| Crystal | Symmetry | Theory | Normal-incidence reflectance below the band gap |
|---|---|---|---|
| Sr3CrTi2O9 | C2/m | ML-r²SCAN+U and HSE06 | 0.164 |
| Li2MgGeSe3S | Cm, no. 8 | ML-HSE06 | 0.133 |
| BCu3Fe4O12 | Im-3 | ML-r²SCAN+U and PBEsol+U | 0.325 |
| Rb3ZnCl5 | I4/mcm | ML-r²SCAN and r²SCAN+rVV10 | 0.0529 |
| K2ZnI4 (potassium tetraiodozincate) | Pnma, no. 62 | ML-HSE06 | 0.078 |
| Ba2Ag2FeO2Se2 | I4/mmm | ML-r²SCAN and PBEsol+U | 0.229 |
| MgWO4 | Pbcn | ML-HSE06 | 0.110 |
| Mg2Ga2Te2Se3 | P-3m1 | ML-HSE06 | 0.202 |